Surrogate-model predictions

We ran estimated DFT-HSE06 on interstitial Ru (Ru_i) diffusion in corundum aluminum(III) oxide (net charge 0) and found that its migration barrier is 2.13 eV.
We ran ML-predicted DFT-HSE06 on an I substitutional on S adjacent to H in an interstitial position in molybdenite (moly disulfide) (space group P6_3/mmc) and found that its binding energy (positive if they attract) (I_S(+1) + H_i(-1) → I_S–H_i(0)) is 0.65 eV.
We ran ML-DFT-HSE06 on a Na substitutional on Ga adjacent to a Re substitutional on Ga in zincblende gallium monoarsenide (space group F-43m) (remark: shallow levels aren't counted) and found that its transition level above valence band (-1/-2) is 1.19 eV.
When an Al substitutional on In adjacent to a S substitutional on O in bixbyite diindium trioxide is calculated with surrogate DFT-HSE06 (remark: shallow levels aren't counted), the transition level below conduction band (+2/0) is 0.85 eV.
We ran ML-estimated DFT-HSE06 on a Mo substitutional on Hf adjacent to a P substitutional on Hf in m-hafnium(IV) oxide and found that its binding energy (positive if they attract) (between neutral defects) is 0.29 eV.
When a Ge substitutional on Al adjacent to a Mn substitutional on Al in w-aluminium nitride is calculated with ML-estimated DFT-HSE06, the binding energy (positive if they attract) (Ge_Al(+1) + Mn_Al(-1) → Ge_Al–Mn_Al(0)) is 0.6 eV.
We ran estimated DFT-HSE06 on a K substitutional on Ca adjacent to a Na substitutional on Ca in calcium difluoride (CaF2) (space group Fm-3m) and found that its binding energy (positive if they attract) (K_Ca(-1) + Na_Ca(-1) → K_Ca–Na_Ca(-2)) is -0.17 eV.
When interstitial B (B_i) diffusion in β-gallium sesquioxide (singly positive) is calculated with ML-DFT-HSE06, the migration barrier is 1.3 eV.
We ran ML-DFT-HSE06 on an Ag substitutional on Si adjacent to a Ba substitutional on Si in 4H-carborundum and found that its binding energy (positive if they attract) (Ag_Si(-1) + Ba_Si(-1) → Ag_Si–Ba_Si(-2)) is 0.66 eV.
When a Ge substitutional on Ga adjacent to a Mg substitutional on In in indium gallium zinc oxide (InGaZnO4) (space group P2/m) (an ordered alloy) is calculated with ML-predicted DFT-HSE06, the binding energy (positive if they attract) (Ge_Ga(+1) + Mg_In(0) → Ge_Ga–Mg_In(+1)) is 0.01 eV.
We ran surrogate DFT-HSE06 on a substitutional P dopant adjacent to a substitutional Pd dopant in diamond cubic elemental silicon (space group Fd-3m) and found that its binding energy (positive if they attract) (Fermi level at the conduction band's bottom) is 0.98 eV.
We ran estimated DFT-HSE06 on S migration by the vacancy mechanism in C (space group Fd-3m) (diamond-cubic, on C's site, paired with a vacancy of C, charge -2) and found that its migration barrier is 7.71 eV.